Estimates, from a fitted model

Columns: ML-estimated lattice thermal conductivity [W/(m K)]; ML-estimated Young's modulus [GPa]; ML-estimated formation enthalpy per atom [eV/at.]
RbGaTe2: 0.92, 26, -0.83
Al$_2$Ni$_5$P: 4.21, 190, -0.59
GeRhS: 15.0, 210, -0.60
Ho6FePb2: 2.42, 80, -0.47
GeMgSb$_2$: 6.3, 52, -0.16
Tl$_{0.0004}$Cu$_{0.0096}$Bi$_2$Te$_2$S: 0.90, 47, -0.22
Pt$_{0.97}$Ir$_{0.03}$Sb$_2$: 6.1, 170, -0.55
EuCoSn: 3.29, 90, -0.47
OsSbV: 9.7, 150, -0.21
Ga$_4$PbSe$_{10}$SiZn: 1.32, 53, -0.72
Sb$_2$Se$_5$Si$_2$: 1.06, 37, -0.38
Ca$_{0.98}$Fe$_{3.99}$Ru$_{0.01}$Sb$_{12.08}$: 1.64, 130, -0.19
K$_{0.81}$Co$_{0.9}$Ni$_{0.1}$Sb: 1.78, 45, -0.27
silicon monoselenide (SiSe): 7.1, 43, -0.43
GaIn$_7$P$_8$: 32.0, 90, -0.37
PtW$_5$: 9.4, 370, -0.02
Na3Ga3As4: 1.72, 49, -0.50
GeRh$_2$Si [Fm$\bar{3}$m]: 3.91, 200, -0.68
ErTbSb: 4.03, 100, -1.04
SrSiSb2: 2.06, 45, -0.51
CdEu$_2$Sb$_2$: 0.55, 60, -0.97
RbHgInO3 [F-43m]: 2.49, 67, -1.36
Gd$_{0.45}$Pr$_{0.45}$Fe$_4$Sb$_{12}$: 1.21, 130, -0.22
Cu$_{0.0095}$Ag$_{0.0005}$Bi$_2$S$_3$: 1.01, 48, -0.30
Cr$_{0.3}$Mn$_{0.7}$P: 11.8, 260, -0.55
BaGd$_2$Te [Im$\bar{3}$]: 1.80, 51, -1.01
C$_9$Ag$_4$Br$_{5.6}$Cl$_{0.4}$O$_4$: 0.64, 15, -0.27
Eu0.96Fe4Sb11.86As0.08: 1.63, 130, -0.21
Ir$_2$NiSe$_4$: 4.97, 100, -0.34
KPd$_2$Se$_8$SiY: 1.14, 37, -0.85